Properties predicted by machine learning (not simulated directly).

La₂O₂S in I4/mmm, #139 | ML-r2SCAN meta-GGA | static dielectric constant 23.2
GaAs/In0.0625Al0.25Ga0.6875As0.1875Sb0.8125 on In0.49Ga0.51As(110) | ML-HSE06 with spin–orbit coupling (remark: this method failed a lab check) | Ev(first layer) - Ev(second layer) -0.55 eV